Machine-learning estimates, not calculations

formula & space group & system & functional & result \\
\hline
3C-SiC & F-43m & F_C substitutional defect paired with a single P atom replacing C at nearest-neighbour distance & estimated HSE06 & complex binding energy with E_F at the conduction band's bottom 0.74 eV \\
diamond cubic Si & Fd-3m & interstitial Cu next to interstitial O & estimated HSE06 & binding energy (positive if they attract) (Fermi level at the conduction band's bottom) 0.24 eV \\
cubic GaAs & - & substitutional lithium on the gallium sublattice next to a Zn_Ga substitution & estimated HSE06 & binding energy of the 0 complex 0.22 eV \\
zinc-blende SiGe & - & Pt on the Ge site next to an extra, interstitial Ni atom, an ordered alloy & ML-HSE06 & binding energy of the complex formed via Pt_Ge(+1) + Ni_i(0) → Pt_Ge–Ni_i(+1) 0.5 eV \\
2H-WSe2 & - & nearest-neighbor pair of Te on the Se site and Re on the W site & ML-predicted HSE06 & binding energy (positive if they attract) (Fermi level at the conduction band's bottom) -0.04 eV \\
diamond (C) & - & interstitial O atom and one C atom in an interstitial position side by side & surrogate HSE06 & charge-conserving binding energy for C_i(0) + O_i(0) → C_i–O_i(0) 3.45 eV \\
BN & F-43m & Zr occupying one B site directly beside one Mg atom in place of a host B atom & ML-HSE06 & binding energy evaluated at mid-gap 0.88 eV \\
alpha-quartz SiO2 & P3221 & Na_Si substitutional defect directly beside S substituting for O & estimated HSE06 & pair binding energy (Na_Si(+1) + S_O(+1) → Na_Si–S_O(+2)) 6.71 eV \\
wurtzite GaN & P63mc & Mn atom occupying a Ga site paired with Si at a N site & surrogate HSE06 & binding energy of the complex formed via Mn_Ga(0) + Si_N(+1) → Mn_Ga–Si_N(+1) 1.47 eV \\
zincite (ZnO) & - & nearest-neighbour configuration of a vacancy left by a missing O atom and Ag on the Zn sublattice & ML-estimated HSE06 & energy lowering upon pairing, Ag_Zn(-1) + v_O(0) → Ag_Zn–v_O(-1) 0.95 eV \\
Hf0.5Zr0.5O2 in hafnia's polar orthorhombic form, with Hf and Zr in alternate (001) planes & - & Ca at a site normally held by Zr as a nearest neighbour of the Ga-on-Zr substitution & surrogate HSE06 & binding energy (positive if they attract) (Ca_Zr(-2) + Ga_Zr(-1) → Ca_Zr–Ga_Zr(-3)) -0.12 eV \\
rutile TiO2 & - & Al at a site normally held by Ti immediately neighbouring Si occupying one Ti site & ML-estimated HSE06 & binding energy, neutral complex from neutral partners 0.2 eV \\
α-Al2O3 & - & Sc on Al's site next to Zr on Al's site & surrogate HSE06 & binding energy (positive if they attract) (Sc_Al(0) + Zr_Al(+1) → Sc_Al–Zr_Al(+1)) 0.15 eV \\
zinc-blende ZnSe & F-43m & Fe_i-Na_i complex & surrogate HSE06 & association energy for Fe_i(+1) + Na_i(+1) → Fe_i–Na_i(+2) -0.25 eV \\
alpha-Ge & - & nearest-neighbor pair of an iron atom at an interstitial site and a germanium vacancy & ML-predicted HSE06 & defect-pair binding energy for v_Ge(-2) + Fe_i(+1) → v_Ge–Fe_i(-1) 1.79 eV \\
β-Ga2O3 & - & C_O-Ge_Ga complex & ML-estimated HSE06 & neutral complex dissociation energy 1.39 eV \\
polar orthorhombic HfO2 & - & Be substituting for Hf directly beside Sn occupying one Hf site & estimated HSE06 & binding energy with pair and constituents neutral 0.5 eV \\
bixbyite Y2O3 & - & nearest-neighbour configuration of one Fe atom in an interstitial position and one S atom in place of a host O atom & ML-estimated HSE06 & association energy for S_O(0) + Fe_i(-1) → S_O–Fe_i(-1) 0.45 eV \\
wurtzite AlN & - & nearest-neighbour pair of Nb substituting for Al and one Na atom in an interstitial position & estimated HSE06 & binding energy (positive if they attract) (Nb_Al(-1) + Na_i(+1) → Nb_Al–Na_i(0)) 1.16 eV \\
sphalerite (ZnS) & - & nearest-neighbour pair of substitutional Mg on the Zn site and one C atom in place of a host S atom & estimated HSE06 & charge-conserving binding energy for C_S(-1) + Mg_Zn(0) → C_S–Mg_Zn(-1) 0.27 eV \\
m-ZrO2 & - & complex of a C atom occupying an O site and Ni at a Zr site & surrogate HSE06 & association energy for C_O(+6) + Ni_Zr(-2) → C_O–Ni_Zr(+4) 3.87 eV \\
cuprite Cu2O & - & nearest-neighbour configuration of a single Ag atom replacing Cu and the Mo-on-Cu substitution & surrogate HSE06 & complex binding energy, Ag_Cu(0) + Mo_Cu(0) → Ag_Cu–Mo_Cu(0) 0.09 eV \\
bixbyite In2O3 & - & nearest-neighbour configuration of substitutional P on the In site and interstitial Li & ML-predicted HSE06 & binding energy (positive if they attract) (between neutral defects) 0.6 eV \\
bulk 2H-WS2 & - & C replacing a S atom paired with substitutional La on the W sublattice & surrogate HSE06 & fixed-charge binding energy for C_S(0) + La_W(0) → C_S–La_W(0) 1.18 eV \\
rutile SnO2 & P42/mnm & substitutional La on the Sn site paired with Li at an interstitial site at nearest-neighbour distance & ML-predicted HSE06 & binding energy (positive if they attract) (La_Sn(0) + Li_i(+1) → La_Sn–Li_i(+1)) 0.33 eV \\
fluorite CeO2 & - & Zn substituting for Ce in the first coordination shell of Mg on the Ce sublattice & ML-HSE06 & binding energy (positive if they attract) (Mg_Ce(0) + Zn_Ce(0) → Mg_Ce–Zn_Ce(0)) 1.21 eV \\
orthorhombic Si2N2O & - & Nb_Si-V_Si complex & estimated HSE06 & fixed-charge binding energy for Nb_Si(-1) + v_Si(-3) → Nb_Si–v_Si(-4) 0.85 eV \\
tetragonal SnO & - & Cu atom at an interstitial site beside Be in place of one Sn atom & ML-predicted HSE06 & binding energy of the -1 complex 1.11 eV \\
zinc-blende CdTe & F-43m & substitutional Sn on the Cd site as a nearest neighbour of N at an interstitial site & surrogate HSE06 & energy gain upon Sn_Cd(0) + N_i(-1) → Sn_Cd–N_i(-1) 0.41 eV \\
cubic Sc2O3 & Ia-3 & 1NN complex of a single La atom replacing Sc with the F-on-O substitution & estimated HSE06 & fixed-charge binding energy for F_O(+1) + La_Sc(0) → F_O–La_Sc(+1) 0.16 eV \\
zinc-blende InP & - & Ti_In-Cu_i pair & ML-HSE06 & binding energy (positive if they attract) (Ti_In(+1) + Cu_i(+1) → Ti_In–Cu_i(+2)) -0.23 eV \\
zircon, ZrSiO4 & - & Sc occupying one Si site paired with a single La atom replacing Si at nearest-neighbour distance & estimated HSE06 & binding energy (positive if they attract) (La_Si(-1) + Sc_Si(-1) → La_Si–Sc_Si(-2)) -0.2 eV \\